Neural-network predictions for real and hypothetical materials (not calculations)

Q: What does ML-r2SCAN with HSE06 band edges give for a Br vacancy in Re2AcO8Br (C2/m) (remark: further charges may be stable)?
A: The trap level E_t − E_v (1-/0) is 3.68 eV.

Q: What does ML-r2SCAN+rVV10 give for amorphous (ZrO2)0.743(BaO)0.209(Al2O3)0.047 (remark: a learned potential made the glass)?
A: The density is 5.21 g/cc.

Task: estimate the ML-r2SCAN+rVV10 on a learned potential's paths result for interstitial S (S_i) diffusion in palladium disulfide (PdS2) (R3m) (path: the easiest).
Answer: migration energy barrier 0.51 eV

Task: estimate the ML-r2SCANh result for Be2CdS3 (Cc).
Answer: static dielectric constant κ 8.2

Task: estimate the ML-r2SCAN with hybrid band edges result for amorphous Zr0.6Al0.4O1.8 on Si (remark: a learned potential made the glass; this method failed a lab check).
Answer: CBO (Zr0.6Al0.4O1.8 relative to Si) 1.31 eV

Task: estimate the ML-r2SCAN+U on a learned potential's paths result for Vac_La migration in V2LaKO6 (C2) (ion charge: 3, path: the easiest).
Answer: migration energy barrier 3.56 eV

Q: What does ML-r2SCAN+rVV10 give for the (113) surface of InAlP2 (P-4m2)?
A: The surface energy per unit area is 1.08 J/m².

Q: What does ML-r2SCAN give for TiLi2N2 (I4/mmm)?
A: The electronic contribution to the dielectric constant is 6.20.